Estimates for ideal, clean interfaces

ML-r2SCAN+rVV10 predicts that a Si(100)/KLaTe2(11-20) junction has a work of separation of 0.93 J/m².